Estimated by a model fitted to DFT

{"formula": "zinc-blende GaAs", "case": "Mo_Ga-Cu_i complex", "xc": "ML-predicted HSE06", "remark": "shallow levels aren't counted", "+1/0 charge-state transition energy above the VBM [eV]": 0.77}
{"formula": "LiTaO3", "case": "+1 state of Ni interstitial, rhombohedral", "xc": "estimated r2SCAN", "migration barrier [eV]": 1.24}
{"formula": "diamond cubic Si", "sg": "Fd-3m", "case": "As at a site normally held by Si and the Re_Si substitutional defect on neighbouring sites", "xc": "estimated HSE06", "remark": "shallow levels aren't counted", "energy of the +2/+1 transition above the valence band top [eV]": 0.56}
{"formula": "monoclinic HfO2", "sg": "P21/c", "case": "first-neighbour pair formed by Lu occupying one Hf site and an extra Co atom between lattice sites", "xc": "ML-estimated HSE06", "reaction energy gain for Lu_Hf(-1) + Co_i(+2) → Lu_Hf–Co_i(+1) [eV]": 0.66}
{"formula": "ZnO", "sg": "P63mc", "case": "Ni interstitial carrying total charge +3, wurtzite", "xc": "estimated r2SCAN", "migration energy [eV]": 0.83}
{"formula": "θ-aluminum oxide", "sg": "C2/m", "case": "Cu substitutional on Al neighboring a vanadium interstitial defect", "xc": "ML-estimated HSE06", "remark": "shallow levels aren't counted", "ε(1-/2-) − Ev [eV]": 6.42}
{"formula": "alpha-quartz SiO2", "sg": "P3221", "case": "first-neighbour pair formed by a single Cr interstitial and the H_i defect", "xc": "ML-HSE06", "binding energy (positive if they attract) (Cr_i(+1) + H_i(-1) → Cr_i–H_i(0)) [eV]": 2.51}
{"formula": "4H-SiC", "case": "Ge_Si-Te_C pair", "xc": "surrogate HSE06", "remark": "shallow levels aren't counted", "transition level above valence band (+2/0) [eV]": 2.38}
{"formula": "bixbyite In2O3", "case": "nearest-neighbour pair of the Zn-on-In substitution and Mn at an interstitial site", "xc": "ML-estimated HSE06", "remark": "shallow levels aren't counted", "E_C − ε(+2/+1) [eV]": 0.7}
{"formula": "germanium", "case": "Al substituting for Ge adjacent to one Be atom in an interstitial position", "xc": "surrogate HSE06", "association energy for Al_Ge(-1) + Be_i(+2) → Al_Ge–Be_i(+1) [eV]": 0.87}
{"formula": "zircon, ZrSiO4", "case": "nearest-neighbour pair of substitutional Nb on the Si site and W substituting for Si", "xc": "ML-predicted HSE06", "remark": "shallow levels aren't counted", "thermodynamic +2/+1 level above the valence band [eV]": 3.78}
{"formula": "Hf0.5Zr0.5O2 in hafnia's polar orthorhombic form, with Hf and Zr in alternate (001) planes", "case": "Na on Hf's site next to Si on Hf's site", "xc": "ML-predicted HSE06", "remark": "shallow levels aren't counted", "energy of the 0/-1 transition above the valence band top [eV]": 1.05}